Machine-learning estimates, not calculations

{"formula": "Co2MnSi(110) [Fm-3m]/Co2FeAl(111) [Fm-3m] interface", "xc": "estimated r2SCAN+rVV10", "work of separation [J/m²]": 4.32}